According to ML-r²SCAN, VPt (space group No. 51) has a mean linear CTE at 300 K of 8.9 10⁻⁶/K. At the ML-r²SCAN level, HfTi₃Te₄ (space group No. 221) shows a mean linear CTE at 300 K of 14.6 10⁻⁶/K. At the ML-r²SCAN, quasi-harmonic to first order level, CaPtSn (space group No. 12) shows a r²SCAN orientation-averaged coefficient of linear thermal expansion at 300 K of 13.6 10⁻⁶/K. According to ML-r²SCAN, Fe₂AuSn (space group No. 225) has a mean linear CTE at 300 K of 18.6 10⁻⁶/K. At the ML-r²SCAN, quasi-harmonic to first order level, Ti₁₆VGe₄As₄N₇ (space group No. 146) shows a r²SCAN orientation-averaged coefficient of linear thermal expansion at 300 K of 8.6 10⁻⁶/K. According to ML-r²SCAN, NaBi₂VO₆ (space group No. 41) has a mean linear CTE at 300 K of 14.1 10⁻⁶/K. According to ML-r²SCAN, Na₂UO₄ (space group No. 56) has a mean linear CTE at 300 K of 17.3 10⁻⁶/K. According to ML-r²SCAN+rVV10, quasi-harmonic to first order, GeCO₄ (space group No. 58) has a r²SCAN orientation-averaged coefficient of linear thermal expansion at 300 K of 9.2 10⁻⁶/K. At the ML-r²SCAN, quasi-harmonic to first order level, Au6AlSi (space group C2) shows a r²SCAN orientation-averaged coefficient of linear thermal expansion at 300 K of 17.5 10⁻⁶/K. At the ML-r²SCAN level, HfTi6Bi (space group Amm2) shows a mean linear CTE at 300 K of 9.6 10⁻⁶/K. According to ML-r²SCAN, quasi-harmonic to first order, La₂Sc₄Si₆O₂₁ (space group No. 141) has a r²SCAN orientation-averaged coefficient of linear thermal expansion at 300 K of 3.8 10⁻⁶/K. According to ML-r²SCAN, SmBe₂Si₂ (space group No. 139) has a mean linear CTE at 300 K of 11.7 10⁻⁶/K.